# Surrogate-model predictions for real and hypothetical materials (not simulated directly)

At the ML-RPBE level, DyGd$_{21}$Sm$_{3}$La$_{7}$ (010) (Pmm2, #25) shows a ΔE_O (RPBE) of -3.19 eV. According to ML-r2SCAN+rVV10, amorphous Te77Co23 oxynitride with 50% N (remark: a learned potential made the glass) has a modulus of elasticity of 42.3 GPa. According to ML-DFT-r2SCAN, melt-quenched amorphous Ge$_{40}$Sb$_{27}$In$_{33}$ (remark: a learned potential made the glass) has a static k value of 29.6. According to ML-r2SCAN+rVV10, C$_{3}$H$_{12}$NNaO$_{8}$P$_{2}$ (P$\bar{1}$, #2) has an estimated bandgap of 5.87 eV. At the ML-DFT-r2SCAN level, RuIn$_{2}$O$_{6}$ (P2$_{1}$2$_{1}$2$_{1}$, #19) shows a B$_{0}$ of 152 GPa. According to ML-r2SCAN+rVV10 with HSE06 band edges, Nb$_{4}$AlC$_{3}$(0001) on AlN(11$\bar{2}$0), fit 2 (remark: this method failed a lab check) has an E$_{c}$ − E$_{F}$ at the interface of 2.38 eV. At the ML model of a learned potential level, melt-quenched amorphous Si$_{0.49}$Ta$_{0.45}$Al$_{0.06}$O$_{1.097}$N$_{0.732}$ shows a dens. of 5.21 g/cm^3. According to ML-DFT-r2SCAN, ScSnH (021) (Cmcm, #63) has a surface energy σ of 0.73 J/m². According to ML-DFT-r2SCAN, In$_{2}$Sr$_{3}$As$_{4}$ (10$\bar{1}$) (C2/c, #15) (from the bulk band edges) has an ionization energy of 3.71 eV. At the ML-r2SCAN with HSE06's shift level, melt-quenched amorphous Hf$_{0.72}$Si$_{0.2}$Zr$_{0.08}$O$_{0.959}$N$_{0.694}$ (remark: a learned potential made the glass; this method failed a lab check) shows an estimated Tauc band gap of 3.56 eV. According to ML-r2SCAN with HSE06 band edges, Al incorporated on the Si sublattice in Si$_{3}$N$_{4}$ (silicon nitride) (P6$_{3}$/m, #176) (remark: further charges may be stable) has a (0/−) CTL above the VBM of 0.81 eV. According to ML-DFT-r2SCAN, In$_{2}$Ti$_{7}$YC$_{5}$ (R$\bar{3}$m, #166) has a B$_{0}$ of 150 GPa. At the ML-HSE06 + spin-orbit coupling level, the junction between AlAs$_{1-x}$P$_{x}$ (x = 0.6875) and Si$_{1-x}$Ge$_{x}$ (x = 0.96875) grown on GaAs(110) (remark: this method failed a lab check) shows a conduction band lineup (Si$_{0.03125}$Ge$_{0.96875}$ measured from AlAs$_{0.3125}$P$_{0.6875}$) of 0.19 eV. At the ML-DFT-r2SCAN level, AgCuTi (P4/nmm, #129) shows a plasma frequency ω$_{p}$ of 3.77 eV. At the ML-r2SCAN+rVV10 level, melt-quenched amorphous Hf$_{0.84}$La$_{0.13}$Al$_{0.03}$O$_{0.901}$N$_{0.68}$ (remark: a learned potential made the glass) shows a formation energy per atom of -2.84 eV per atom. According to ML-DFT-r2SCAN, YB12 on H-terminated diamond(111) has an interfacial energy γ of 1.41 J/m².